A fitted model's guesses for real and hypothetical materials.

| formula | space group | system | theory | remark | result |
|---|---|---|---|---|---|
| bilayer HfNI (space group 59) | - | - | ML-r²SCAN+rVV10 | this method failed a lab check | work of separation 0.28 J/m² |
| cubic HfO₇V₂ | Pa-3, #205 | substitutional Nb impurity at the Hf site | ML-r²SCAN with HSE06 band edges | further charges may be stable | transition level above valence band (+1/0) 3.3 eV |
| Ca4Ni4Ga | C2/m | - | ML-DFT (r2SCAN) | - | shear modulus 25 GPa |
| CaIn₂Se₄ | Fddd, #70 | In self-interstitial | ML-r²SCAN+rVV10 with HSE06 band edges | further charges may be stable | transition level above valence band (+1/0) 2.4 eV |
| In0.1875Ga0.8125As0.1875P0.8125/GaAs on GaAs(110) | - | - | ML-HSE06 + spin-orbit coupling | this method failed a lab check | hole barrier from the first layer into the second -0.3 eV |
| LaS₃Se₃Tm₃ | I2₁3, #199 | - | ML-GW (G₀W₀@HSE06) | 4f levels left out | estimated band gap 3.5 eV |
| (0001) C₂Mg₃N₁₀Zr₉ surface | P-3m1, #164 | - | ML-DFT (r2SCAN) | - | surface energy 1.6 J/m² |
| melt-quenched amorphous Te₀.₄₆Se₀.₃₈Ge₀.₁₆ | - | - | ML-r²SCAN+rVV10 | a learned potential made the glass | Young's modulus 17 GPa |
| platinum (111) bonded to rock salt-type zirconium carbide (001) | - | - | ML-r²SCAN+rVV10 | this method failed a lab check | work of separation 3.5 J/m² |
| CaHfPt | P4/nmm, #129 | Pt and Ca on each other's sites, charge: 0 | ML-DFT (r2SCAN) | - | energy to exchange two nearby atoms 3.9 eV |
| indium (101) bonded to molybdenum disilicide-type molybdenum disilicide (110) | - | - | ML-r²SCAN+rVV10 | this method failed a lab check | work of separation 1.8 J/m² |
| titanium nitride (001) bonded to hafnium oxide (100) (polar orthorhombic hafnia type) | - | - | ML-r²SCAN+rVV10 with HSE06 band edges | - | electron barrier 1.6 eV |
| (211) NbO₄Ti surface | Pm-3, #200 | - | ML-r²SCAN+U | - | surface energy 1.0 J/m² |
| B2GeO5 | P-1 | (010) surface | ML-DFT (r2SCAN) | - | ionization potential 8.1 eV |
| B₄C₄V₇ | Cm, #8 | - | ML-DFT (r2SCAN) | - | bulk modulus 293 GPa |
| InVO3 | I212121 | - | ML-r²SCAN+U | - | shear modulus 69 GPa |
| Na₄NbO₈Sc₃ | R-3m, #166 | - | ML-r²SCAN+U | - | mean electron effective mass 1.9 electron masses |
| melt-quenched amorphous Se₀.₄₅Sb₀.₂₉Ge₀.₂₆ | - | - | ML-r²SCAN+D3 | a learned potential made the glass | formation energy -0.1 eV/atom |
| BaP | P-62m, #189 | - | ML-r²SCAN and r²SCAN+rVV10 | - | electronic permittivity 7.0 |
| Ge₄Mn₄Ti₃ | Immm, #71 | - | ML-r²SCAN, quasi-harmonic to first order | - | mean linear thermal expansion at 300 K by r2SCAN 13 10⁻⁶/K |
| Hg₀.₃₇₅Zn₀.₆₂₅S₀.₆₂₅Se₀.₃₇₅/In₀.₁₈₇₅Al₀.₈₁₂₅As₀.₂₅Sb₀.₇₅ heterojunction on a (110) CdSe₀.₆₈₇₅Te₀.₃₁₂₅ substrate | - | - | ML-HSE06 + spin-orbit coupling | this method failed a lab check | hole barrier from the first layer into the second -0.7 eV |
| CaSc₂Si₂ | P4/mbm, #127 | - | ML-DFT (r2SCAN) | - | bulk modulus 78 GPa |
| melt-quenched amorphous Hf₀.₆₄Te₀.₃₆Ox | - | - | ML-r²SCAN+rVV10 | a learned potential made the glass | density 7.6 g/cm³ |
| Ca₃PdSn₃ | C2/m, #12 | - | ML-r²SCAN+rVV10 | - | estimated band gap 0.0 eV |